orthorhombic HF [Cmcm] by ML-HSE06+D3 -> atomic volume 9.7 A^3/atom
Al(SO4)F [P-1] by ML-r2SCAN shifted to the HSE06 gap -> absorption threshold for vertical transitions at α = 1 μm⁻¹ 9.5 eV
Sc2YZn9 [R-3m] by ML-r2SCAN -> atomic volume 17 A^3/atom
tetragonal CaIrAlGe2 [I-4m2] by ML-r2SCAN -> ħω_p,min 3.2 eV
Ac2ReO5 [I4/m] by ML-r2SCAN + SOC -> conduction-band spin splitting Δc 0 meV
Fm-3m Ag(111) on P4/mbm Ni3Al2(110), fit 2 by ML-r2SCAN+rVV10 -> minimum interfacial distance 2.5 angstrom
cubic Ru3Sb [Fm-3m] by ML-r2SCAN -> solar-weighted absorptance of an optically thick sample 36 %
rhombohedral RbTlSn2O3 [R-3m] by ML-HSE06 -> predicted minimum direct band gap 1.7 eV
Zn(0001) deposited on Si2N2O(010) (sinoite type) by ML-r2SCAN+rVV10 (remark: this method failed a lab check) -> Wad (capped at 2γ_metal) 1.1 J/m²
monoclinic C10H8Pd3FN2O4S2 [C2/c] by ML-r2SCAN + SOC -> band gap Eg including spin-orbit coupling (r2SCAN) 0.9 eV
monoclinic BiSbO2S [P21/m], evaluated at temperature T = 300 K by ML-r2SCAN -> 50% quantile of the κL-weighted phonon frequency distribution 36 cm⁻¹
monoclinic Zr2W3B3 [P2/m] by ML-r2SCAN -> absorptive part of the interband relative permittivity at 1 eV 34